Surrogate-model predictions

According to estimated HSE06, the Ti_Sc-F_i pair in bixbyite Sc2O3 has a binding energy with pair and constituents neutral of 3.22 eV.

At the surrogate HSE06 level, H substituting for Ge as a nearest neighbour of the V_Si defect in zinc-blende SiGe (an ordered alloy) shows a pair binding energy for a Fermi level at the valence band's top of 1.03 eV.

According to ML-predicted HSE06, Re on W's site next to Si on W's site in bulk 2H-WS2 has a neutral-state association energy of 1.17 eV.

According to estimated HSE06, a pair made of interstitial Li and interstitial vanadium in m-HfO2 has an E_b (neutral defects, energy released on pairing) of 1.1 eV.

At the ML-HSE06 level, the Sb_Zr substitutional defect next to La at a site normally held by Zr in baddeleyite (ZrO2) shows a complex binding energy, La_Zr(0) + Sb_Zr(+1) → La_Zr–Sb_Zr(+1) of 0.35 eV.

According to ML-predicted HSE06, B on Cu's site next to a vacancy of O in cuprite (Cu2O) has a binding energy evaluated at mid-gap of 0.14 eV.

At the ML-HSE06 level, a complex of Si at a site normally held by Al and As occupying one N site at nearest-neighbour separation in wurtzite AlN shows a binding energy (positive if they attract) (between neutral defects) of 0.48 eV.

According to ML-predicted HSE06, Zn on Zr's site next to interstitial Cr in HfZrO4 (space group Pc) (an ordered alloy) has a pair binding energy (Zn_Zr(-2) + Cr_i(-1) → Zn_Zr–Cr_i(-3)) of 0.4 eV.

According to ML-HSE06, S at a C site next to S on the C site in beta-SiC has an energy released by the reaction S_C(+2) + S_C(+2) → S_C–S_C(+4) of -1.85 eV.

According to ML-HSE06, Ba in place of one In atom next to interstitial H in zinc-blende InP has a Fermi-level-dependent binding energy at mid-gap of 0.89 eV.

At the ML-HSE06 level, the Ca_Ga-Ge_Ga pair in wurtzite GaN shows a binding energy for all-neutral constituents of 3.27 eV.

According to ML-HSE06, phosphorus on the zinc site beside indium on the zinc site in zinc-blende ZnS has an energy gain upon In_Zn(+1) + P_Zn(-1) → In_Zn–P_Zn(0) of 0.73 eV.